Estimates, from a fitted model

Each compound, then its ML-estimated shear modulus G [GPa]
W$_{2}$Zr$_{3}$ is 48
InW$_{0.03}$Mo$_{2.97}$ is 100
AlTiSi is 80
Ga2Hf5N3 is 110
IrPt$_{2}$C is 90
RbCsO is 7.0
Ni$_{2}$FeZnSb$_{2}$ is 48
Li6Al2CoSnF18 is 37
rhombohedral Cs$_{0.8}$Na$_{0.2}$ClO$_{3}$ (R3m) is 9
Co$_{3}$Ge is 67
Ti$_{2}$AlC$_{0.86}$N$_{0.14}$ is 120
Ba4ZnCuCl6O3 is 19
CrCoSe is 51
NbCoAg is 63
TiCoSn$_{0.9}$Sb$_{0.1}$ is 59
SbW$_{5}$C$_{2}$ is 120